Neural-network predictions for known or invented materials (not calculations).

compound	symmetry	method	static dielectric constant ε_0
cubic Zr2O(AsO4)2	#215	ML-DFT (r2SCAN)	10.9
hexagonal Rb2Si3O7	#194	ML-DFT (r2SCAN)	7.0
cubic barium selenide (BaSe)	#225	ML-r2SCAN and r2SCAN+rVV10	12.0
orthorhombic Ba5Pu2O12	#43	ML-r2SCAN+U and HSE06	15.0
monoclinic Tb4N2Te3	#12	ML-DFT (r2SCAN)	17.6
trigonal ZrSn2S6	#162	ML-r2SCAN and r2SCAN+rVV10	19.3
BaTi(GaO3)2	P-1	ML-r2SCANh	12.6
tetragonal AgHg2NbSe4	#111	ML-r2SCAN and r2SCAN+rVV10	10.7